Estimates, from a fitted model

ML-estimated atomic volume Ω [Å³ per atom]
CaTi2H12C2O14 = 9.64
K2GeH16S3O8 = 11.74
Ce2SiO2 = 19.05
tetragonal Ca2Sr2Sb2O (space group I4/mmm) = 27.5
K3CdF5 = 17.91
AgIn(SeO4)2 = 14.07
LiSrAsS4 = 23.4
Sc2PtC2 = 13.43
Y2Ge3MoO12 = 12.04
Zr6BCl12 = 23.1
Ba3Cu2MoO10Y2 = 14.73
Sb2O0.24Se2.76 = 26.5
GdV2Br7O3 = 26.3
Ga2B(AsO4)3 = 12.77
Ba4Mg6Ti3Tl2Cu4 = 25.3
SrZnSb2O7 = 12.73